a-S-As-Si (23 at.% As and 20 at.% Si, balance S) by ML-r2SCAN+D3 (remark: a learned potential made the glass) => predicted gap without tail states 2.45 eV
Al2 Cu2 Ga1 [Pmmn] by ML-r2SCAN => bulk modulus 115 GPa
(100)-oriented La6 Sn1 Te5 surface [C2/m] by ML-r2SCAN+rVV10 => work function 2.84 eV
HgSbAs [P3m1] by ML-HSE06 => predicted band gap 0.00 eV